## Tl in Mo at 900 K
ML-r2SCAN results
free energy of segregation to grain boundaries: -1.31 eV

## Se in Mo at 650 K
ML-r2SCAN results
free energy of segregation to grain boundaries: -1.46 eV